ML-r2SCAN+rVV10 predicts that the hexagonal Re (0001)/hexagonal Na$_{3}$Sb (0001) interface has a closest atomic contact across the interface of 2.78 Å.
ML-r2SCAN+rVV10 gives the half-Heusler DyNiSb (110)/TiSi$_{2}$ (111) [Fddd] interface a closest atomic contact across the interface of 2.24 Å.
ML-r2SCAN+rVV10 predicts that Immm Nb3B4(001) on P63/mmc MoTe2(0001) has a closest atomic contact across the interface of 2.76 Å.
ML-r2SCAN+rVV10 predicts that the delafossite PtCoO$_{2}$ (0001)/cubic Si (100) interface, coincidence cell 2 has a closest atomic contact across the interface of 2.24 Å.
ML-r2SCAN+rVV10 predicts that Im-3m W(110) on P6/mmm GdSi2(10-10) has a closest atomic contact across the interface of 2.43 Å.
ML-r2SCAN+rVV10 gives the cubic spinel ZnAl$_{2}$S$_{4}$ (111)/Mn5Si3-type Ti$_{5}$Si$_{3}$ (10$\bar{1}$1) interface a closest atomic contact across the interface of 2.27 Å.
ML-r2SCAN+rVV10 gives the L12 ThRh$_{3}$ (100)/tetragonal CuGaS$_{2}$ (110) interface a closest atomic contact across the interface of 2.27 Å.
ML-r2SCAN+rVV10 gives the hexagonal TaS$_{2}$ (0001)/L12-ordered CuAu$_{3}$ (100) interface a closest atomic contact across the interface of 2.35 Å.
ML-r2SCAN+rVV10 predicts that the monoclinic Gd$_{3}$BiO$_{3}$ (20$\bar{1}$)/CrSi2-type TaGe$_{2}$ (0001) interface has a closest atomic contact across the interface of 2.12 Å.
ML-r2SCAN+rVV10 gives the face-centered cubic Pt (111)/defect chalcopyrite ZnIn$_{2}$Se$_{4}$ (001) interface, coincidence cell 2 a closest atomic contact across the interface of 2.42 Å.
ML-r2SCAN+rVV10 gives the hexagonal YSi$_{2}$ (10$\bar{1}$1)/chalcopyrite-type CuPN$_{2}$ (100) interface, coincidence cell 2 a closest atomic contact across the interface of 1.67 Å.
ML-r2SCAN+rVV10 predicts that the cubic TlBr (110)/tetragonal SnO$_{2}$ (100) interface has a closest atomic contact across the interface of 2.58 Å.
ML-r2SCAN+rVV10 predicts that I41md NbAs(101) on Fd-3m MgCu2(110), fit 2 has a closest atomic contact across the interface of 2.31 Å.
ML-r2SCAN+rVV10 gives R-3m Al4C3(0001) on Fm-3m TaN(100), fit 2 a closest atomic contact across the interface of 2.05 Å.
ML-r2SCAN+rVV10 gives the cubic NdSe (100)/hexagonal NbAu$_{2}$ (10$\bar{1}$0) interface a closest atomic contact across the interface of 2.62 Å.
ML-r2SCAN+rVV10 gives the trigonal SnSe$_{2}$ (0001)/wurtz-stannite Cu$_{2}$MgSiSe$_{4}$ (010) interface a closest atomic contact across the interface of 2.64 Å.